Cd₃Se₂Cl₂ (space group I2₁3) by ML-r2SCAN+rVV10 -> effective mass of a hole (m*h) 2.43 m_e